Estimates, from a fitted model

compound | ML-estimated volume per atom [Å³]
As4CdNi2O14Rb2: 14.77
B6BrH9KN2: 11.46
Pb2AuBr7: 32.0
Zn0.97Be0.03Te: 27.9
Ag2NiO5S: 12.42
I2LiRb: 38.3
H4O24Sb6Zn7 (P-1, no. 2): 10.99
B5Be6FK3O16: 11.20
CsEu7Se11: 27.4
BiS3Sc: 23.3
BrCoO4Sr2: 15.63
H8O24P4Sr3Ti5: 11.08
GdH3CAsO7: 10.98
FeMo2O8Tb: 14.18
Ba5Sn2P6 (Pbam): 30.4
Bi2Br3FeO7Se2: 18.88
BaS4Tb2: 25.5
O7H6ClFN2S: 10.80
B3LiPd4: 11.60
AsO3Sr (P-1, no. 2): 15.37
CClH6InO3S3: 14.23